Machine-learning estimates, not calculations

As on the Hf site paired with a C_i interstitial in monoclinic HfO2 was studied in ML-HSE06, where its pair binding energy at total charge +3 equals 1.91 eV.